ML-r2SCAN with HSE06's shift gives a-(Si₀.₈₇Te₀.₁₃)O₂ (remark: a learned potential made the glass; this method failed a lab check) a predicted Tauc gap of 4.9 eV.
ML-r2SCAN with HSE06's shift gives amorphous Zr46La21Si17Ba16 oxynitride with 27% N (remark: a learned potential made the glass; this method failed a lab check) a predicted Tauc gap of 3.6 eV.
ML-r2SCAN with HSE06's shift predicts that a-Hf-Si-Zr-Ga-O (cation ratio Hf:Si:Zr:Ga = 48:18:19:15) (remark: a learned potential made the glass; this method failed a lab check) has a predicted Tauc gap of 5.4 eV.
ML-r2SCAN with HSE06's shift predicts that a-In-Te (41 at.% Te, balance In) (remark: a learned potential made the glass; this method failed a lab check) has a predicted Tauc gap of 0.4 eV.
ML-r2SCAN with HSE06's shift predicts that a-Ta-Hf-O (cation ratio Ta:Hf = 51:49) (remark: a learned potential made the glass; this method failed a lab check) has a predicted Tauc gap of 4.8 eV.
ML-r2SCAN with HSE06's shift gives a-Se-Sb-As (27 at.% Sb and 20 at.% As, balance Se) (remark: a learned potential made the glass; this method failed a lab check) a predicted Tauc gap of 1.3 eV.
ML-r2SCAN with HSE06's shift gives a-Al₂₄Hf₁₁.₈W₄.₉O₂₉.₇N₂₉.₇ (remark: a learned potential made the glass; this method failed a lab check) a predicted Tauc gap of 3.5 eV.
ML-r2SCAN with HSE06's shift predicts that a-Sb-Te-S-Ge (22 at.% Te, 21 at.% S and 9 at.% Ge, balance Sb) (remark: a learned potential made the glass; this method failed a lab check) has a predicted Tauc gap of 0.5 eV.
ML-r2SCAN with HSE06's shift predicts that a-Ta-Ti-Si-O (cation ratio Ta:Ti:Si = 65:30:5) (remark: a learned potential made the glass; this method failed a lab check) has a predicted Tauc gap of 4.4 eV.
ML-r2SCAN with HSE06's shift predicts that a-As-Te-P-Ge (27 at.% Te, 26 at.% P and 15 at.% Ge, balance As) (remark: a learned potential made the glass; this method failed a lab check) has a predicted Tauc gap of 0.6 eV.
ML-r2SCAN with HSE06's shift gives a-Ge-Sb-S (26 at.% Sb and 13 at.% S, balance Ge) (remark: a learned potential made the glass; this method failed a lab check) a predicted Tauc gap of 0.3 eV.
ML-r2SCAN with HSE06's shift predicts that a-Al-Hf-B-O (cation ratio Al:Hf:B = 79:12:9) (remark: a learned potential made the glass; this method failed a lab check) has a predicted Tauc gap of 6.0 eV.